1. Nb3B2N3 [P2/m, No. 10]: ML-r²SCAN interband contribution to ε_2 at 1.25 eV 30.0
2. La2RhZn4Pd3 [P-4m2, No. 115]: ML-r²SCAN interband contribution to ε_2 at 1.25 eV 28.9